None of the values below was calculated or measured; each is a machine-learned estimate of what the named method would yield. Some random noise has been added.

Note that the surrogate r2SCAN relaxed film-substrate work of separation for Ag(111) in contact with TaN-ended Ta2N(-12-11) (ε-Fe2N structure) across an interface containing Cl impurities at 1.3e15 cm⁻² (remark: not checked against measurements) is about 0.34 J/m2.
The predicted relaxed adhesion energy (work per area to split the interface, minimized over which surface keeps the impurity) for the RuAl(110)-on-aluminium diboride-type YB2(10-11) interface carrying 3.2 atoms/nm² of O (remark: this method has passed no lab check, and failed one on pairs that react), using surrogate r2SCAN+rVV10, is 2.3 J/m².
For Sn(100) in contact with rock salt-type HfC(001) across an interface containing 4.7e14 atoms/cm² of S (remark: not checked against measurements), the work of separation (relaxed, with the impurity staying on whichever surface gives the lower energy) expected from surrogate r2SCAN is 0.4 J/m².
Surrogate r2SCAN segregation energy for an extra W atom between lattice sites in the interfacial region of Mo3Ge (A15)/Si(001) (remark: an idealized interface): -2.57 eV.
When TiNiGa on Ge(110) with one Ru atom in an interstitial position at the interface (remark: an idealized interface) is treated with surrogate r2SCAN, the segregation energy (minimum dopant energy over interface sites minus its energy within the semiconductor) is about -2.6 eV.
With exchange and correlation described by surrogate HSE06, the interstitial trapping energy (energy before capture minus energy after, neutral charge states throughout) for one Al atom in an interstitial position held at a vacancy decorated with three Sn on adjacent substitutional sites in silicon is about 3.24 eV.
The surrogate HSE06 value of the binding energy (cost of moving the two defects far apart, all species neutral) for an interstitial Cl atom paired with the Cl interstitial at nearest-neighbour distance in germanium is -0.2 eV.
For a system consisting of an overlayer of Ti(0001) on TiB(210) (FeB structure) with Cl impurities at 4.3e14 cm⁻² at the buried interface (remark: not checked against measurements), the surrogate r2SCAN work of separation after relaxation is 1.8 J/m2.
We consider Ca(001) bonded to B-ended aluminium diboride-type ZrB2(0001) with 1.2e15 Cl atoms per square centimetre in between (remark: not checked against measurements), for which the surrogate r2SCAN relaxed work of separation is 2.2 J/m².
Density functional theory with surrogate r2SCAN puts the relaxed work of separation for the interface between Co(0001) and ZrO2(-111) (baddeleyite structure) containing Si at 0.47 monolayer coverage (remark: not checked against measurements) at 1.2 J/m2.
Modelling La on SiGe(001) with As at a site normally held by Si at the interface (remark: an idealized interface) with surrogate r2SCAN, one finds that the interface segregation energy (lowest-energy interface site minus semiconductor bulk site) is -1.3 eV.
When In on the W sublattice directly beside a single Cu adatom in monolayer WS2 (remark: all defects neutral) is treated with surrogate HSE06, the binding energy is 1.8 eV.
